Machine-learning estimates, not calculations

## tetragonal copper indium diselenide (101)/hexagonal molybdenum diselenide (0001)
surrogate r²SCAN+rVV10 results
work of separation: 0.22 J/m²

## trigonal magnesium chloride (0001)/tetragonal strontium hydride bromide (001)
surrogate r²SCAN+rVV10 results
work of separation: 0.2 J/m²

## Fm-3m Al(111) on Immm CsS(010)
surrogate r²SCAN+rVV10 results
remark: this method failed a lab check: work of separation
work of separation: 0.84 J/m²

## tetragonal lanthanum oxyfluoride (100)/tetragonal copper indium diselenide (110)
surrogate r²SCAN+rVV10 results
work of separation: 1.13 J/m²

## Fm-3m K2PdCl6(111) on P63/mmc K3P(10-10)
surrogate r²SCAN+rVV10 results
work of separation: 1.34 J/m²

## cubic molybdenum(110)/tetragonal tungsten disilicide (110)
surrogate r²SCAN+rVV10 results
work of separation: 5.03 J/m²

## hafnium oxide (001) (baddeleyite type) with an antimony(0001) overlayer
surrogate r²SCAN+rVV10 results
remark: this method failed a lab check: a work of adhesion's change between two substrates
work of separation: 0.45 J/m²

## cubic niobium(100)/hexagonal lanthanum(0001)
surrogate r²SCAN+rVV10 results
work of separation: 2.73 J/m²

## rhombohedral B13C2(0001)/hexagonal carbon(0001)
surrogate r²SCAN+rVV10 results
work of separation: 0.87 J/m²

## orthorhombic RbO(011)/orthorhombic tin tungstate (010)
surrogate r²SCAN+rVV10 results
work of separation: 0.36 J/m²

## tetragonal zirconium silicate (100)/orthorhombic yttrium borate (100)
surrogate r²SCAN+rVV10 results
work of separation: 0.97 J/m²

## Pm-3n V3Ge(110) on Fm-3m KH(100)
surrogate r²SCAN+rVV10 results
remark: this method failed a lab check: work of separation
work of separation: 1.17 J/m²

## cubic FeCo(110)/orthorhombic iridium monosilicide (101)
surrogate r²SCAN+rVV10 results
work of separation: 4.11 J/m²

## cubic niobium(110)/tetragonal pentatantalum trisilicide (110)
surrogate r²SCAN+rVV10 results
work of separation: 4.41 J/m²

## hexagonal SrIn2P2(0001)/cubic zinc selenide (111)A
surrogate r²SCAN+rVV10 results
work of separation: 1.1 J/m²

## hexagonal holmium(0001)/cubic LaMg3(111)
surrogate r²SCAN+rVV10 results
work of separation: 2.16 J/m²

## P63/mmc WB2(0001) on P42/mnm CrO2(101)
surrogate r²SCAN+rVV10 results
work of separation: 4.2 J/m²

## orthorhombic nickel monoboride (010)/monoclinic tantalum diantimonide (10-1)
surrogate r²SCAN+rVV10 results
work of separation: 1.36 J/m²

## Ta-terminated CuAl2-structured ditantalum boride (001) with a palladium(111) overlayer
surrogate r²SCAN+rVV10 results
remark: this method has passed no lab check, and failed one on pairs that react
work of separation: 5.44 J/m²

## cubic palladium(111)/hexagonal NbAu2(11-20)
surrogate r²SCAN+rVV10 results
work of separation: 3.99 J/m²

## I4/mcm Ta5Ge3(110) on Fm-3m CoSi2(111)
surrogate r²SCAN+rVV10 results
work of separation: 3.59 J/m²

## indium oxide (01−12) (corundum type) with a gold(001) overlayer
surrogate r²SCAN+rVV10 results
remark: this method failed a lab check: a work of adhesion's change between two substrates
work of separation: 1.31 J/m²

## P63/mmc ZrNi3(10-10) on P6/mmm YSi2(10-11)
surrogate r²SCAN+rVV10 results
work of separation: 3.39 J/m²

## Im-3m Ir3Ge7(110) on R-3m RbLaS2(0001)
surrogate r²SCAN+rVV10 results
remark: this method failed a lab check: work of separation
work of separation: 0.33 J/m²